Estimates, from a fitted model

% Sr₃NCl₃: ML-estimated refractive index n = 1.93
% La₅S₆: ML-estimated total thermal conductivity = 6.2 W/(m K)